These calculated values have been blurred a little, so none is exact

Calculations on the Mg-vacancy pair (Mg<sub>Si</sub>–v<sub>O</sub>) in α-quartz O<sub>2</sub>Si (P3<sub>2</sub>21) with approximate HSE06 hybrid DFT yield a (0/+) CTL above the VBM of 1.48 eV.
With approximate HSE06 hybrid DFT, we obtain for the O-S pair (O<sub>C</sub>–S<sub>C</sub>) in 4H-CSi (P6<sub>3</sub>mc) (remark: O_C–S_C(+4) may not be converged) a binding energy (positive means attraction) for Fermi level at the valence band maximum of -1.75 eV.